Properties predicted by machine learning for possibly hypothetical materials (not first-principles results)

## a-Se0.88Si0.12
ML-HSE06 hybrid DFT results
remark: a learned potential made the glass
estimated band gap excluding tail states: 2.4 eV

## a-S0.58As0.28Ge0.14
ML-HSE06 hybrid DFT results
remark: a learned potential made the glass
estimated band gap excluding tail states: 2.8 eV

## a-As0.45Ge0.25Ga0.16Si0.14
ML-HSE06 hybrid DFT results
remark: a learned potential made the glass
estimated band gap excluding tail states: 1.9 eV

## amorphous silicon aluminum oxynitride (Si0.89Al0.11O1.076N0.579)
ML-HSE06 hybrid DFT results
remark: a learned potential made the glass
estimated gap with tail states: 4.8 eV

## a-Si0.51La0.45Al0.04O1.76
ML-r2SCAN meta-GGA results
remark: a learned potential made the glass
estimated gap with tail states: 4.6 eV

## a-Se0.51Ge0.25Te0.13Sb0.11
ML-HSE06 hybrid DFT results
remark: a learned potential made the glass
estimated band gap excluding tail states: 1.9 eV

## amorphous silicon aluminum yttrium oxynitride (Si0.71Al0.24Y0.05O1.259N0.397)
ML-HSE06 hybrid DFT results
remark: a learned potential made the glass
estimated gap with tail states: 4.8 eV

## amorphous As96La4 oxide
ML-HSE06 hybrid DFT results
remark: a learned potential made the glass
estimated gap with tail states: 4.4 eV

## amorphous Ga10Ge11Te57S22
ML-r2SCAN+D3 results
remark: a learned potential made the glass
estimated band gap excluding tail states: 1.1 eV

## amorphous silicon scandium oxynitride (Si0.89Sc0.11O1.14N0.537)
ML-HSE06 hybrid DFT results
remark: a learned potential made the glass
estimated gap with tail states: 4.3 eV

## a-Te0.71Se0.17Si0.12
ML-r2SCAN+D3 results
remark: a learned potential made the glass
estimated band gap excluding tail states: 1.1 eV

## amorphous Al49As39Ti12 oxide
ML-HSE06 hybrid DFT results
remark: a learned potential made the glass
estimated gap with tail states: 4.6 eV